Sample: CdSb2Sn. Known ML-estimated volume modulus: 47.1 GPa.
The ML-estimated incompressibility of BFeReRh is close to 311 gigapascals.
Chapter 3 focuses on Mg0.96Ca0.04Br2, with an ML-estimated polycrystalline bulk modulus of 23 GPa.
A: YbMgGe4N7 [P63mc] has an ML-estimated bulk modulus of 130 GPa.
Furthermore, Cd$_2$Se$_3$ (cadmium selenide) exhibits an ML-estimated polycrystalline bulk modulus of 38.0 GPa.